Estimates, from a fitted model

For each compound: ML-estimated high-frequency dielectric constant; ML-estimated static dielectric constant; ML-estimated fundamental band gap [eV]
In₀.₈₄Se₀.₉₅S₀.₀₅, 10.1, 22, 0.95
LiGePO5 (space group Pnma), 2.84, 7.6, 6.70
orthorhombic Ta₂PtS₅ (space group Cmcm), 17.6, 25, 0.54
hexagonal GeC (space group P6₃mc), 7.2, 10, 2.80
DyH₅S₂O₈, 2.69, 6.6, 6.73
Ni₀.₂₁₂₅Cu₀.₆₃₇₅V₂Se₄, 15.1, 16, 0.15
Sr₂LuNbO₆, 4.20, 28, 3.91
MgGeAs₂, 9.7, 12, 1.49
orthorhombic Bi₂S₂.₇O₀.₃ (space group Pnma), 13.6, 100, 1.08
In₃BiO₆, 4.84, 22, 2.76
B₀.₉₂Te₀.₀₈, 7.5, 9, 2.41
SrBeF4, 1.98, 8.0, 10.77
RbBr₃, 3.51, 6.3, 2.44
Br₆C₆, 3.60, 4.1, 3.58
LaC₆N₉, 3.30, 6.4, 4.60
Ta₂CoSe₅, 19.2, 24, 0.30